Estimated by a model fitted to DFT

Within ML-estimated r²SCAN+rVV10, Pnma Fe3C(010) on P42/mnm ZnF2(100) (remark: this method failed a lab check: work of separation) is found to have a separation work of 1.7 J m⁻².